Machine-learning estimates, not calculations

At the estimated r2SCAN+rVV10 level, Nb3B4(001) [Immm] grown on CuAu3(110) [Pm-3m] shows a work of separation of 3.84 J m-2.